In place of calculations or measurements, all entries below give a machine-learned model's estimate of what the named method would yield. Some random noise has been added.

According to ML-r2SCAN, the interface segregation energy (lowest-energy interface site minus semiconductor bulk site) for amorphous SiO2 on Si(001) with a single vanadium interstitial at the interface (remark: an idealized interface; a learned potential made the glass) equals about 0.4 eV.
ML-r2SCAN dopant segregation energy (best interface site relative to the semiconductor interior, negative if the interface is preferred) for a substitutional Al atom at the interface of SiGe(110) with an overlayer of HfSi (FeB type) (remark: an idealized interface): -0.6 eV.
The ML-HSE06 binding energy (separated minus paired, all defects neutral) for germanium with substitutional Ti sitting right next to the Au_Ge substitutional defect is 0.7 eV.
Density functional theory with ML-HSE06 puts the pair stabilization energy (energy saved by combining two neutral defects into a neutral complex) for the Si vacancy paired with an interstitial Na atom at nearest-neighbour distance in zircon, ZrSiO4 at about 7.2 eV.
ML-HSE06 | Co at an interstitial site paired with the Ti interstitial at nearest-neighbour distance in zircon, ZrSiO4 (remark: all defects neutral) | pairwise binding energy | 0.88 eV
The short answer is that the ML-r2SCAN solute segregation energy (energy with the dopant at its preferred interface site less that with it in the semiconductor) for Mo at an interstitial site placed at the TiSi-on-SiGe(110) interface (remark: an idealized interface) is -2.4 eV.
Based on ML-HSE06, the interstitial binding energy (relative to the existing neutral cluster and a distant neutral interstitial, positive if bound) for the complex formed when a single W interstitial joins a monovacancy with four Mg substituted in its first shell in Si is estimated at about 2.54 eV.
Method: ML-r2SCAN; property: interface segregation energy (lowest-energy interface site minus semiconductor bulk site); structure: one Ga atom in place of a host Si atom located at the SiGe(110)/Ni3B boundary (remark: an idealized interface); value: about -0.7 eV.
